Crystal	Theory	Remark	Work of separation per unit area [J/m2]
Ti(0001) on a Ti$_{6}$Ge$_{5}$(010) substrate	ML-r2SCAN+rVV10	this method failed a lab check	4.00
Rb$_{2}$Te(111) on a KMgF$_{3}$(100) substrate, coincidence cell 2	ML-r2SCAN+rVV10	this method failed a lab check	0.36
YAlO$_{3}$(100) on a Sr$_{2}$Ta$_{2}$O$_{7}$(010) substrate	ML-r2SCAN+rVV10	this method failed a lab check	1.28
P21/m HfTe3(001) on Fm-3m LuN(100)	ML-r2SCAN+rVV10	this method failed a lab check	0.66
AgCl(100) on a LiO(11$\bar{2}$0) substrate	ML-r2SCAN+rVV10	this method failed a lab check	0.69
Li$_{3}$P(10$\bar{1}$0) on a hexagonal MoS$_{2}$(0001) substrate	ML-r2SCAN+rVV10	this method failed a lab check	0.41
Sr$_{3}$As$_{4}$(010) on a Cs$_{2}$HgO$_{2}$(101) substrate, coincidence cell 2	ML-r2SCAN+rVV10	this method failed a lab check	0.53
InTaO$_{4}$(010) on a CaO$_{2}$(001) substrate	ML-r2SCAN+rVV10	this method failed a lab check	0.78
ScPt(110) on a cubic CdS(100) substrate	ML-r2SCAN+rVV10	this method failed a lab check	1.85
LaSeF(10$\bar{1}$2) on an InAs(110) substrate	ML-r2SCAN+rVV10	this method failed a lab check	0.74
Pm-3m FeNi3(100) on Pnnm PtO2(110)	ML-r2SCAN+rVV10	this method failed a lab check	3.58
K$_{2}$O(110) on a CaPtF$_{6}$(11$\bar{2}$0) substrate	ML-r2SCAN+rVV10	this method failed a lab check	1.49
LiBr(100) on a CuGaSe$_{2}$(101) substrate	ML-r2SCAN+rVV10	this method failed a lab check	0.22
HfS$_{3}$(001) on a BaTiF$_{6}$(01$\bar{1}$2) substrate	ML-r2SCAN+rVV10	this method failed a lab check	0.23
BaO(100) on a CsCl(100) substrate	ML-r2SCAN+rVV10	this method failed a lab check	0.31
TiN(100) on a La$_{2}$Zr$_{2}$O$_{7}$(110) substrate	ML-r2SCAN+rVV10	this method failed a lab check	0.92